ML estimates for real and hypothetical materials (not calculations)

With ML-r2SCAN meta-GGA, we obtain for Pd2Ga on CdS(000-1) a γ_int of 0.92 J m⁻².
With ML-r2SCAN meta-GGA, we obtain for Mg3La on GaP(100) a γ_int of -0.86 J m⁻².